Estimated by a model fitted to DFT

Q: What does ML-predicted r2SCAN+rVV10 give for KHgF₃(100)/MgCl₂(0001)?
A: The work per unit area to separate the interface into two free surfaces is 0.23 J m⁻².

Task: estimate the ML-predicted r2SCAN+rVV10 result for Ta₂AlC(0001)/PrCd(111).
Answer: work per unit area to separate the interface into two free surfaces 2.99 J m⁻²

Task: estimate the ML-predicted r2SCAN+rVV10 result for TiSb₂(112)/NiMnSb(111).
Answer: work per unit area to separate the interface into two free surfaces 2.36 J m⁻²

Q: What does ML-predicted r2SCAN+rVV10 give for Ge₂Sb₂Te₅(0001)/RuIn₃(001)?
A: The work per unit area to separate the interface into two free surfaces is 0.84 J m⁻².

Task: estimate the ML-predicted r2SCAN+rVV10 result for NdZn(100)/LaN(100) (remark: this method failed a lab check: work of separation).
Answer: work per unit area to separate the interface into two free surfaces 2.17 J m⁻²

Task: estimate the ML-predicted r2SCAN+rVV10 result for Cu₃Al(100)/Pd₂Si(10-10).
Answer: work per unit area to separate the interface into two free surfaces 3.09 J m⁻²

Task: estimate the ML-predicted r2SCAN+rVV10 result for ZrC(100)/Mo₃Al₂C(100).
Answer: work per unit area to separate the interface into two free surfaces 3.31 J m⁻²

Q: What does ML-predicted r2SCAN+rVV10 give for Pm-3m NdCd(110) on I-42d CdSnAs2(110) (remark: this method failed a lab check: work of separation)?
A: The work per unit area to separate the interface into two free surfaces is 1.61 J m⁻².

Q: What does ML-predicted r2SCAN+rVV10 give for tetragonal BaTiO₃(100)/NaBr(100)?
A: The work per unit area to separate the interface into two free surfaces is 1.03 J m⁻².

Q: What does ML-predicted r2SCAN+rVV10 give for Pbcn Mo2C(101) on Fm-3m GeTe(111) (remark: this method failed a lab check: work of separation)?
A: The work per unit area to separate the interface into two free surfaces is 2.4 J m⁻².

Q: What does ML-predicted r2SCAN+rVV10 give for ErSb(100)/PrPt₂(100)?
A: The work per unit area to separate the interface into two free surfaces is 1.92 J m⁻².

Task: estimate the ML-predicted r2SCAN+rVV10 result for Pt₅Se₄(001)/WSi₂(101).
Answer: work per unit area to separate the interface into two free surfaces 1.66 J m⁻²

Q: What does ML-predicted r2SCAN+rVV10 give for Nb₃Pt(100)/Ca₂Si(011) (remark: this method failed a lab check: work of separation)?
A: The work per unit area to separate the interface into two free surfaces is 2.3 J m⁻².

Q: What does ML-predicted r2SCAN+rVV10 give for I4/mmm TiAl3(101) on P63mc Ru7B3(11-20)?
A: The work per unit area to separate the interface into two free surfaces is 4.86 J m⁻².

Q: What does ML-predicted r2SCAN+rVV10 give for LiGa(110)/LaZn(110)?
A: The work per unit area to separate the interface into two free surfaces is 1.65 J m⁻².

Task: estimate the ML-predicted r2SCAN+rVV10 result for Na(110)/W₅Si₃(101) (remark: this method has passed no lab check, and failed one on pairs that react).
Answer: reversible work per unit area to separate the interface into two free surfaces 1.5 J m⁻²

Q: What does ML-predicted r2SCAN+rVV10 give for I-42d CuPN2(101) on P4/nmm CaHI(001)?
A: The work per unit area to separate the interface into two free surfaces is 0.44 J m⁻².

Task: estimate the ML-predicted r2SCAN+rVV10 result for PrH₂(110)/Ir₂Si(001).
Answer: work per unit area to separate the interface into two free surfaces 3.2 J m⁻²

Q: What does ML-predicted r2SCAN+rVV10 give for BaAg₅(11-21)/Ni₂Ge(100)?
A: The work per unit area to separate the interface into two free surfaces is 2 J m⁻².

Task: estimate the ML-predicted r2SCAN+rVV10 result for KYS₂(10-14)/NaBr(110).
Answer: work per unit area to separate the interface into two free surfaces 0.43 J m⁻²

Task: estimate the ML-predicted r2SCAN+rVV10 result for Pb(100)/RbLaO₂(10-14) (remark: this method failed a lab check: work of separation).
Answer: work per unit area to separate the interface into two free surfaces 0.51 J m⁻²

Task: estimate the ML-predicted r2SCAN+rVV10 result for CuTe(001)/Ta₃AlC₂(0001).
Answer: work per unit area to separate the interface into two free surfaces 1.72 J m⁻²

Q: What does ML-predicted r2SCAN+rVV10 give for Co₂MnAl(100)/BaSe(100) (remark: this method failed a lab check: work of separation)?
A: The work per unit area to separate the interface into two free surfaces is 1.11 J m⁻².

Task: estimate the ML-predicted r2SCAN+rVV10 result for Pt(001)/Mo-ended Mo₃Si(001) (remark: this method has passed no lab check, and failed one on pairs that react).
Answer: reversible work per unit area to separate the interface into two free surfaces 5.08 J m⁻²

Task: estimate the ML-predicted r2SCAN+rVV10 result for Pt₆Si₅(001)/W₅Si₃(101).
Answer: work per unit area to separate the interface into two free surfaces 3.51 J m⁻²

Q: What does ML-predicted r2SCAN+rVV10 give for Os(0001) on YVO4(100) (zircon structure) (remark: this method failed a lab check: a work of adhesion's change between two substrates)?
A: The reversible work per unit area to separate the interface into two free surfaces is 1.11 J m⁻².

Task: estimate the ML-predicted r2SCAN+rVV10 result for ErAs(100)/As₂Te₃(100) (remark: this method failed a lab check: work of separation).
Answer: work per unit area to separate the interface into two free surfaces 0.45 J m⁻²

Task: estimate the ML-predicted r2SCAN+rVV10 result for CaPtO₃(010)/HfS₂(0001).
Answer: work per unit area to separate the interface into two free surfaces 1.04 J m⁻²

Task: estimate the ML-predicted r2SCAN+rVV10 result for TiTe₂(0001)/Pd₂₀Te₇(11-20).
Answer: work per unit area to separate the interface into two free surfaces 0.93 J m⁻²

Task: estimate the ML-predicted r2SCAN+rVV10 result for ZnTe(100)/LaAsTe(101).
Answer: work per unit area to separate the interface into two free surfaces 0.51 J m⁻²

Task: estimate the ML-predicted r2SCAN+rVV10 result for SiGe(110)/Ca₃WO₆(001).
Answer: work per unit area to separate the interface into two free surfaces 1.36 J m⁻²

Task: estimate the ML-predicted r2SCAN+rVV10 result for I-42d CuAlS2(110) on F-43m GaP(110).
Answer: work per unit area to separate the interface into two free surfaces 1.6 J m⁻²